# Predictions of a model fitted to DFT for known or invented materials

Cu10SiHg14B7TeAu28 (space group R3m)
functional: ML-r²SCAN
remark: without LO-TO splitting
highest optical phonon frequency at Γ: 497 cm⁻¹

CaMg2N2(0001) [P-3m1]/SnO2(100) [P42/mnm] heterojunction
functional: ML-r²SCAN+rVV10 with HSE06 band edges
valence band offset of CaMg2N2 with respect to SnO2: 2.95 eV

TaCr2 on AlGaSb2(001)
functional: ML-r²SCAN with HSE06 band edges
remark: this method failed a lab check
Schottky barrier Φ_n: 0.56 eV

Tm2PbTe (space group R-3m), neutral point defect v_Te, under tellurium-rich conditions
functional: ML-r²SCAN+rVV10
defect formation energy: 4.62 eV

PdSc7B24O48 (space group P1), (111) surface, from the bulk band edges
functional: ML-r²SCAN
E_vac − E_VBM: 6.90 eV

BeTe(111)B [F-43m]/ZrO2(111) [Fm-3m] heterojunction
functional: ML-r²SCAN+rVV10 with HSE06 band edges
valence band offset of BeTe with respect to ZrO2: 3.37 eV

Ni2CuSb (space group I4/mmm)
functional: ML-r²SCAN
bulk modulus: 167 GPa

film of ErBi on c-BN(001)
functional: ML-r²SCAN with HSE06 band edges
remark: this method failed a lab check; 4f levels left out
Schottky barrier Φ_n: 3.42 eV